# Machine-learning estimates for materials that may not exist (not calculations)

Task: estimate the ML-r²SCAN with HSE06 band edges result for antisite zinc on the barium sublattice in ZnBaAs2O7 (P-1, triclinic) (defect formation energy minimized over growth conditions) (remark: further charges may be stable).
Answer: E_f(q = -1, E_F = E_VBM) 6.1 eV

Task: estimate the ML-r²SCAN with HSE06 band edges result for gallium on the boron site in Li3BS3 (Pnma, orthorhombic) (defect formation energy minimized over growth conditions) (remark: further charges may be stable).
Answer: E_f(q = +1, E_F = E_VBM) 0.3 eV

Q: What does ML-r²SCAN+rVV10 with HSE06 band edges give for CdSe(0001)A (P6_3mc) with a MoS2(0001) (P6_3/mmc) overlayer?
A: The CBM of the film relative to the substrate is -0.2 eV.

Q: What does ML-r²SCAN give for Ti4Si2ON (P-3m1, trigonal)?
A: The interband contribution to ε_2 at 3 eV is 12.

Task: estimate the ML-r²SCAN result for TlZr2Rb3As2Se5 (P-3m1, trigonal).
Answer: crystal density 5.2 g/cc

Q: What does ML-r²SCAN give for Ni3IrY4 (P4/mmm, tetragonal)?
A: The minimum principal-axis bare plasma energy ħω_p,min is 5.0 eV.

Q: What does ML-r²SCAN+rVV10 give for Cd2AgSbTe3O (P-4) (at 300 K)?
A: The frequency ω at which the normalized cumulative κ_L reaches 90% is 85 cm^-1.

Task: estimate the ML-r²SCAN+rVV10 result for MgNa2GeTe4 (C2, monoclinic) (temperature: 300 K).
Answer: frequency ω at which the normalized cumulative κ_L reaches 50% 25 cm^-1